Learned estimates of DFT results for known or invented materials (not first-principles results):

When Al0.86Ti0.06La0.04Hf0.04O1.55 glass is calculated with ML-DFT (r2SCAN) (remark: a learned potential made the glass), the zero-frequency dielectric constant is 10.5. When SrYAlS4 (P21/m) is calculated with ML-DFT (r2SCAN), the estimated Eg is 2.15 eV. When Fm-3m Na2O(111) on P21/c Pd7Se2(10-1) is calculated with ML-r2SCAN+rVV10 (remark: this method failed a lab check), the ideal work of separation (W_sep) is 0.94 J m⁻². We ran ML-DFT (r2SCAN) on the (100) surface of Y5PtAg4 (P4/mmm) and found that its surface energy is 1.26 J m⁻².